Surrogate-model predictions

strontium sulfide (100)/potassium peroxide (010)
functional: ML-predicted r2SCAN+rVV10
work of separation per unit area: 0.38 J m-2

FeNi3 (110)/ditellurium pentoxide (001)
functional: ML-predicted r2SCAN+rVV10
remark: this method failed a lab check: work of separation
work of separation per unit area: 2.28 J m-2

AlTi4N3 (0001)/chromium tetraboride (001)
functional: ML-predicted r2SCAN+rVV10
work of separation per unit area: 5.03 J m-2

zirconium monotelluride (11-20)/silver indium telluride (001)
functional: ML-predicted r2SCAN+rVV10
remark: this method failed a lab check: work of separation
work of separation per unit area: 1.4 J m-2